However they are worded, all statements below give machine-learned estimates of the named method's results, not calculations or measurements. Some random noise has been added.

Surrogate r2SCAN meta-GGA | a single boron interstitial at the junction of Al (fcc) and Si (111) (remark: an idealized interface) | segregation energy | -3.1 eV
The complex binding energy for neutral defects (positive = bound) obtained with surrogate HSE06 hybrid DFT for Ba on Ga's site next to O on N's site in wurtzite GaN (P63mc) is 3.9 eV.
Entry for a complex of a Hf interstitial defect and a Pt interstitial defect in ZrSiO<sub>4</sub> (I4<sub>1</sub>/amd, #141): surrogate HSE06 hybrid DFT binding energy (positive if they attract) (between neutral defects) = 2.7 eV.
Q: What is the surrogate HSE06 hybrid DFT association energy (positive = bound) for neutral defects for the (Si_{O}–S_{O}) defect complex in α-quartz GeO2? A: 0.12 eV.
For a system consisting of a Na_Mg-Y_Mg pair in magnesium oxide, the surrogate HSE06 hybrid DFT binding energy of the complex for neutral defects (positive means attraction) is about 5.9 eV.
Applied to an interface holding 3.4 atoms/nm² of hydrogen between K (110) and TiC (110) (rock salt structure) (remark: not checked against measurements), surrogate r2SCAN meta-GGA gives the interfacial work of separation as 0.8 J m-2.
Surrogate HSE06 hybrid DFT predicts the interstitial detachment energy (cost of moving the added interstitial far from the cluster, all species neutral) for lithium at an interstitial site attached to a vacancy whose nearest neighbours include four C in diamond cubic Si (Fd-3m) to be 3.2 eV.
Within surrogate HSE06 hybrid DFT, the complex binding energy for neutral pair from neutral constituents (> 0 is attractive) for bismuth at the sulfur position complexed with carbon at the sulfur position in 2H-MoS₂ comes to about 0.04 eV.
